{"compound": "Ca₂PtAu", "space_group": "Amm2", "method": "ML-DFT-r2SCAN", "predicted band gap [eV]": 0.0}